Compound & Symmetry & System & Theory & Remark & (−/0) thermodynamic transition level above the valence band edge [eV] \\
\hline
CsTl2BS3 & P21/m & Sr on Cs's site & ML-r²SCAN+rVV10 with HSE06 band edges & further charges may be stable & 2.19 \\
MgSiO$_{3}$ & No. 148 & In$_{\mathrm{Si}}$ center & ML-hybrid DFT (HSE06) & further charges may be stable & 1.19 \\